According to ML-r2SCAN meta-GGA, GaInZn3Si2 (Imm2) has a resistivity times mean free path along best axis of 12.0 ×10⁻¹⁶ Ω m².
At the ML-r2SCAN meta-GGA level, GaMnPd2 (I4/mmm) shows a resistivity times mean free path along best axis of 9.3 ×10⁻¹⁶ Ω m².
At the ML-r2SCAN meta-GGA level, Pd7Ga2Ge2 (C2/m) shows a resistivity times mean free path along best axis of 11.9 ×10⁻¹⁶ Ω m².
At the ML-r2SCAN meta-GGA level, Al3DyC3 (P6_3/mmc) shows a resistivity times mean free path along best axis of 301 ×10⁻¹⁶ Ω m².
According to ML-r2SCAN meta-GGA, Hf2MoIr (P4/mmm) has a resistivity times mean free path along best axis of 8.6 ×10⁻¹⁶ Ω m².
At the ML-r2SCAN meta-GGA level, Co5Ga5Sc6Y3 (Cmmm) shows a resistivity times mean free path along best axis of 23.6 ×10⁻¹⁶ Ω m².
According to ML-r2SCAN meta-GGA, Au12GeSi3 (P4/mmm) has a resistivity times mean free path along best axis of 11.5 ×10⁻¹⁶ Ω m².
At the ML-r2SCAN meta-GGA level, Al2MgLa8 (Immm) shows a resistivity times mean free path along best axis of 19.2 ×10⁻¹⁶ Ω m².
At the ML-r2SCAN meta-GGA level, Ni8Cu3Sc9Mg12 (R3m) shows a resistivity times mean free path along best axis of 17.8 ×10⁻¹⁶ Ω m².
At the ML-r2SCAN meta-GGA level, Ba5Ag2Ir5 (C2/m) shows a resistivity times mean free path along best axis of 24.5 ×10⁻¹⁶ Ω m².
At the ML-r2SCAN meta-GGA level, CoSc4Se3 (Cmmm) shows a resistivity times mean free path along best axis of 33.6 ×10⁻¹⁶ Ω m².
According to ML-r²SCAN+rVV10, In2Na3Sb3 (Cmcm) has a resistivity times mean free path along best axis of 298 ×10⁻¹⁶ Ω m².
According to ML-r2SCAN meta-GGA, Ga2ZnY2 (C2/m) has a resistivity times mean free path along best axis of 23.8 ×10⁻¹⁶ Ω m².
According to ML-r2SCAN meta-GGA, CuSr2Ba2 (P4/mmm) has a resistivity times mean free path along best axis of 29.1 ×10⁻¹⁶ Ω m².
At the ML-r2SCAN meta-GGA level, YMg3In3 (P21/m) shows a resistivity times mean free path along best axis of 16.2 ×10⁻¹⁶ Ω m².
According to ML-r2SCAN meta-GGA, FeCo2InC (P4/mmm) has a resistivity times mean free path along best axis of 17.8 ×10⁻¹⁶ Ω m².
According to ML-r2SCAN meta-GGA, AgCu2Ni (P3m1) has a resistivity times mean free path along best axis of 8.0 ×10⁻¹⁶ Ω m².
At the ML-r2SCAN meta-GGA level, AlY3 (Immm) shows a resistivity times mean free path along best axis of 14.9 ×10⁻¹⁶ Ω m².
According to ML-r2SCAN meta-GGA, Ag6Ni9Mn3La (Cmcm) has a resistivity times mean free path along best axis of 14.1 ×10⁻¹⁶ Ω m².
According to ML-r2SCAN meta-GGA, PdLa2Ge3 (Imm2) has a resistivity times mean free path along best axis of 22.3 ×10⁻¹⁶ Ω m².
At the ML-r2SCAN meta-GGA level, Rh2GaAl (Pmma) shows a resistivity times mean free path along best axis of 14.8 ×10⁻¹⁶ Ω m².
According to ML-r2SCAN meta-GGA, Au7Rh2Ge (P-4m2) has a resistivity times mean free path along best axis of 13.3 ×10⁻¹⁶ Ω m².
According to ML-r2SCAN meta-GGA, Ga3AuBa (I4mm) has a resistivity times mean free path along best axis of 12.6 ×10⁻¹⁶ Ω m².
At the ML-r2SCAN meta-GGA level, GaNiCo2 (P4/mmm) shows a resistivity times mean free path along best axis of 9.1 ×10⁻¹⁶ Ω m².